Neural-network predictions for possibly hypothetical materials

a NbGe<sub>2</sub>/GaP(100) Schottky contact was studied in ML-DFT (r2SCAN), where its interface energy equals 1.2 J/m².

a GdB<sub>2</sub>/CdZnTe<sub>2</sub>(001) Schottky contact was studied in ML-DFT (r2SCAN), where its interface energy equals 0.1 J/m².

Within ML-DFT (r2SCAN), an AuCu/4H-SiC(000-1) Schottky contact is found to have an interface energy of 1.6 J/m².

Within ML-DFT (r2SCAN), CrGe on O-terminated diamond(110) is found to have an interface energy of -1.3 J/m².

Within ML-DFT (r2SCAN), PtGa2 on GaAs(110) is found to have an interface energy of 0.9 J/m².

Within ML-DFT (r2SCAN), Na on CdS(10-10) is found to have an interface energy of -2.5 J/m².

a ZrNi<sub>2</sub>Si<sub>2</sub>/InAs(100) Schottky contact was studied in ML-DFT (r2SCAN), where its interface energy equals 0.9 J/m².

a TiGa<sub>3</sub>/4H-SiC(0001) Schottky contact was studied in ML-DFT (r2SCAN), where its interface energy equals 1.5 J/m².

a Ti<sub>2</sub>Cu<sub>3</sub>/AlAs(001) Schottky contact was studied in ML-DFT (r2SCAN), where its interface energy equals 0.3 J/m².

Within ML-DFT (r2SCAN), an Ir<sub>2</sub>P/AlGaAs<sub>2</sub>(001) Schottky contact is found to have an interface energy of 0.8 J/m².

a Cu/InAs(100) Schottky contact was studied in ML-DFT (r2SCAN), where its interface energy equals 1.0 J/m².

Within ML-DFT (r2SCAN), RuO2 on AlSb(001) is found to have an interface energy of -4.7 J/m².

Within ML-DFT (r2SCAN), an Ir/diamond(111) Schottky contact is found to have an interface energy of 3.8 J/m².

Within ML-DFT (r2SCAN), VIr3 on c-BN(001) is found to have an interface energy of 4.3 J/m².

Within ML-DFT (r2SCAN), a Ta/Ga<sub>2</sub>AsSb(001) Schottky contact is found to have an interface energy of 0.4 J/m².

Within ML-DFT (r2SCAN), a WP<sub>2</sub>/InAs(100) Schottky contact is found to have an interface energy of 1.5 J/m².